# Surrogate-model predictions for known or invented materials

Calculations on amorphous Sn14Ge6S80 with ML-r2SCAN+rVV10 (remark: a learned potential made the glass) yield a mass density of 2.9 g/cc. With ML-r2SCAN+rVV10, we obtain for amorphous Hf31Zn30In23Si16 oxide (remark: a learned potential made the glass) a mass density of 6.7 g/cc. Calculations on amorphous Si–Y–Al–O (18.8 at.% Si, 9.4 at.% Y, 8 at.% Al and 63.8 at.% O) with ML-r2SCAN+rVV10 (remark: a learned potential made the glass) yield a mass density of 3.3 g/cc. Calculations on amorphous NiCoP (atomic ratio Ni:Co:P = 38:25:37) with ML-DFT-r2SCAN (remark: a learned potential made the glass) yield a mass density of 7.1 g/cc. Calculations on amorphous Si–Ti–Ba–O (21.6 at.% Si, 9.6 at.% Ti, 3.1 at.% Ba and 65.6 at.% O) with ML-r2SCAN+rVV10 (remark: a learned potential made the glass) yield a mass density of 2.9 g/cc. With ML-DFT-r2SCAN, we obtain for amorphous FeHfB (atomic ratio Fe:Hf:B = 76:5:19) (remark: a learned potential made the glass) a mass density of 8.0 g/cc. With ML-r2SCAN+rVV10, we obtain for amorphous As54In33Zn13 oxide (remark: a learned potential made the glass) a mass density of 5.3 g/cc. With ML-r2SCAN+rVV10, we obtain for amorphous Si46Ge27Al18B9 oxide (remark: a learned potential made the glass) a mass density of 2.7 g/cc. With ML-DFT-r2SCAN, we obtain for amorphous NiWB (atomic ratio Ni:W:B = 53:21:26) (remark: a learned potential made the glass) a mass density of 11.6 g/cc. With ML-DFT-r2SCAN, we obtain for amorphous Fe88N6P6 (remark: a learned potential made the glass) a mass density of 7.4 g/cc. With ML-r2SCAN+rVV10, we obtain for amorphous As15Te64S21 (remark: a learned potential made the glass) a mass density of 5.0 g/cc. Calculations on amorphous Fe79B13P8 with ML-DFT-r2SCAN (remark: a learned potential made the glass) yield a mass density of 7.2 g/cc. With ML-r2SCAN+rVV10, we obtain for amorphous Ta–Ge–Ti–Si–O (17.6 at.% Ta, 5.5 at.% Ge, 3.6 at.% Ti, 3.6 at.% Si and 69.6 at.% O) (remark: a learned potential made the glass) a mass density of 5.9 g/cc. Calculations on amorphous CrP (atomic ratio Cr:P = 87:13) with ML-DFT-r2SCAN (remark: a learned potential made the glass) yield a mass density of 6.4 g/cc. With ML-DFT-r2SCAN, we obtain for amorphous NiAlSi (atomic ratio Ni:Al:Si = 62:16:22) (remark: a learned potential made the glass) a mass density of 6.9 g/cc. With ML-r2SCAN+rVV10, we obtain for amorphous Si–B–Zr–O (19.8 at.% Si, 8.7 at.% B, 6.3 at.% Zr and 65.2 at.% O) (remark: a learned potential made the glass) a mass density of 2.7 g/cc.